Q: What does ML-hybrid DFT (HSE06) give for Bi₂GeS₅ [No. 14]?
A: The electronic part of the relative permittivity (εel) is 8.1.

Task: estimate the ML-hybrid DFT (HSE06) result for CuAlSiTe4 [Pc].
Answer: electronic part of the relative permittivity (εel) 8.2